1. triclinic Sr10MnFe4Mo5O30 [P1, no. 1]: ML-HSE06 predicted band gap 0.74 eV